# Estimates from a network trained on simulations for materials that may not exist

ML-hybrid DFT (HSE06) gives Pb4In2Cd3Np3O18 (P2_1/c) an estimated Eg of 2.58 eV.
ML-HSEsol predicts that Be16Hg8Mg7PbSe32 (P-42m) has an estimated Eg of 1.39 eV.